(001)-oriented triclinic Ga2ZnTe2Se2 surface in P1, No. 1 by ML-r2SCAN meta-GGA -> E_surf 0.46 J/m2
W, dilute solid solution of lanthanum by ML-r2SCAN meta-GGA -> heat of solution with respect to the pure elemental solute 4.82 eV
LaNb2B6 in Fm-3m by ML-r2SCAN meta-GGA -> shear modulus 178 GPa
Ir(111) on Mo-ended MoC(0001) (tungsten carbide structure) by ML-r2SCAN+rVV10 (remark: this method failed a lab check) -> reversible work per unit area to separate the interface into two free surfaces 5.89 J/m2
amorphous Al2O3/crystalline Cr3Al interface, interfacial oxygen 7 nm⁻² by ML-r2SCAN meta-GGA (remark: a learned potential made the glass) -> work per unit area to separate the interface without relaxation 1.70 J/m2
orthorhombic titanium copper boride Ti3CuB6 in Ama2, No. 40 by ML-r2SCAN meta-GGA -> E_f -0.84 eV/atom
B-terminated HfB2(0001)/K(110) interface by ML-r2SCAN+rVV10 (remark: this method failed a lab check) -> reversible work per unit area to separate the interface into two free surfaces 1.99 J/m2
Ba4In2Te2S5 in P4/mbm, Mn on In's site by ML-r2SCAN+rVV10 with HSE06 band edges (remark: further charges may be stable) -> (0/−) defect level above the top of the valence band 0.91 eV
CoSnF6 in R-3 by ML-HSE06 hybrid DFT -> ε_∞ 2.22
(001)-oriented tetragonal Ti5Ge2Si surface in I4/mcm, No. 140 by ML-RPBE -> RPBE ΔE_ads(*S) -3.28 eV
4H-SiC/amorphous Zr0.6Ti0.4O2 interface by ML-r2SCAN with hybrid band edges (remark: a learned potential made the glass; this method failed a lab check) -> conduction band discontinuity ΔE_c (positive if higher in the insulator) -0.12 eV
tetragonal scandium niobium oxide ScNbO4 in I-4m2, No. 119 by ML-r2SCAN meta-GGA -> ε_∞ 4.76
(100)-oriented monoclinic ruthenium gallium bismuth phosphide RuGa15Bi8P8 surface in C2, No. 5 by ML-r2SCAN+rVV10 -> work function 4.54 eV
In0.5625Al0.4375P/AlAs0.9375P0.0625 interface, strained to Ge (001) by ML-HSE06 with spin–orbit coupling (remark: this method failed a lab check) -> conduction band discontinuity ΔE_c (positive if higher in the second layer) -0.10 eV
I4/mmm Y2BiO2(001) on R-3 ZnSnF6(01-12) by ML-r2SCAN+rVV10 with HSE06 band edges (remark: this method failed a lab check) -> n-type Schottky barrier 0.09 eV
cubic GaN(110)/cubic BaSnO3(110) junction, lattice match 4 by ML-r2SCAN+rVV10 with HSE06 band edges -> valence band discontinuity ΔE_v (positive if higher in the film) 1.66 eV
amorphous Si55Al23Zr22 oxide by ML-r2SCAN+rVV10 (remark: a learned potential made the glass) -> Young's modulus (Y) 82 GPa
orthorhombic GaIn5Nb2Rb6S14 in Fdd2, No. 43 by ML-r2SCAN meta-GGA -> m_h 9.3 m_e
GdSi/diamond(110) interface by ML-r2SCAN with HSE06 band edges (remark: this method failed a lab check; 4f levels left out) -> n-type Schottky barrier 4.16 eV
orthorhombic TiGa2Li2GeO8 in P2_12_12_1, No. 19, germanium-on-titanium antisite (GeTi), in the growth that favours it most by ML-r2SCAN with HSE06 band edges (remark: further charges may be stable) -> formation energy for E_F in the middle of the band gap 0.13 eV
tetragonal cadmium gold indium sulfide Cd2AuInS4 in I-42m, No. 121 by ML-r2SCAN meta-GGA -> ε_elec from r2SCAN 7.18
rhombohedral InGaZnO4(11-20)/trigonal CaMg2Bi2(0001) junction by ML-r2SCAN+rVV10 with HSE06 band edges -> valence band discontinuity ΔE_v (positive if higher in the film) -3.43 eV
Na2Sr3O4 in R-3c by ML-r2SCAN meta-GGA (remark: without LO-TO splitting) -> highest-frequency Γ mode without LO–TO splitting 455 cm-1
tetragonal NbPd3(001)/anti-PbCl2-type Cs2S(001) interface by ML-r2SCAN+rVV10 with HSE06 band edges (remark: this method failed a lab check) -> n-type Schottky barrier 1.18 eV